Approximate values: calculated results with some random noise added.

In the approximate r2SCAN description of Ag interstitial migration in zinc-blende BN (F-43m, net charge 0, unpaired electrons: 1), the 3D migration energy barrier E_m is 3.28 eV.
According to approximate r2SCAN, the 3D migration energy barrier E_m for diffusion of the Mn_Pt-V_Pt complex in fcc Pt (Fm-3m) (remark: In r2SCAN the guest polarises the host, so that the supercell has 16 Bohr magnetons at the lowest form, and 8 at the saddle) equals 1.07 eV.
Question: For As interstitial migration in θ-Al2O3 (C2/m, singly negative), what is the migration barrier along [0 1 0] in approximate r2SCAN? Answer: about 0.24 eV.
For H interstitial migration in orthorhombic Si2N2O (Cmc21, singly negative), the migration barrier along [0 1 0] expected from approximate HSE06 is about 0.4 eV.
In the case of La migration by the vacancy mechanism in GeO2 (P42/mnm, rutile, on Ge's site, paired with a vacancy of Ge, charge -5), the migration barrier along [0 0 1] from approximate r2SCAN is 3.10 eV.
The migration barrier along [0 0 1] for diffusion of the Ge_Ti-V_Ti complex in rutile TiO2 (P42/mnm, net charge -4), according to approximate HSE06, is 1.53 eV.
For Al migration by the vacancy mechanism in Cu (Fm-3m, fcc, on Cu's site, paired with a vacancy of Cu), we find the approximate r2SCAN 3D migration energy barrier E_m to be 0.75 eV.
Approximate HSE06 | W migration by the interstitial mechanism in ZrO2 (P21/c, monoclinic, charge +6) (remark: r2SCAN's barrier changed by -0.81 eV from the smaller supercell to the larger, so it may not be converged in the cell's size; The r2SCAN search in 96 sites also met a path whose top is at only about 2.0 eV) | migration barrier along [1 0 1] | about 2.09 eV
The approximate r2SCAN 3D migration energy barrier E_m for vacancy-mediated vanadium diffusion on the Pt sublattice in fcc Pt (Fm-3m) (remark: In r2SCAN the guest polarises the host, so that the supercell has 14 Bohr magnetons at the lowest form, and 4 at the saddle) is 1.36 eV.
For P interstitial migration in ordered crystalline InGaZnO4 (P2/m, net charge +5) (remark: In r2SCAN a form with the displaced host atom further from the guest, or the host further rearranged, lies up to 0.3 eV below the lowest compact form), we find the approximate r2SCAN migration barrier along [0 1 0] to be 2.1 eV.
Density functional theory with approximate HSE06 puts the 3D migration energy barrier E_m for S interstitial migration in wurtzite ZnO (P63mc, net charge 0) at 1.28 eV.
Based on approximate r2SCAN, the 3D migration energy barrier E_m for S interstitial migration in corundum Al2O3 (R-3c, doubly negative) is estimated at 3.09 eV.
The value we adopt for the approximate r2SCAN 3D migration energy barrier E_m of Mn interstitial migration in zinc-blende BN (F-43m, doubly positive, unpaired electrons: 1) (remark: If the spin changes on the way, to 3 unpaired electrons, the barrier in r2SCAN could be as low as 2.72 eV; If the spin changes on the way, to 3 unpaired electrons, the barrier in HSE06 could be as low as 2.59 eV) is about 3.51 eV.
[approximate r2SCAN] The migration barrier along [0 1 0] for Mg interstitial migration in orthorhombic YF3 (Pnma, doubly positive) is about 1.48 eV.
The approximate r2SCAN result for the migration barrier along [0 1 1] of Ga migration by the interstitial mechanism in C (Fd-3m, diamond-cubic, charge +1) is 3.90 eV.
Approximate r2SCAN puts the 3D migration energy barrier E_m for diffusion of the B_Si-V_Si complex in fluorite-type NiSi2 (Fm-3m) at about 1.3 eV.
The approximate HSE06 migration barrier along [0 1 1] for N interstitial migration in diamond-cubic Si (Fd-3m, singly positive) (remark: The lowest form's or the saddle's largest moves, in the smaller cell and then in HSE06, add up to over 0.8 Å, so HSE06's value is less sure) is 1.64 eV.
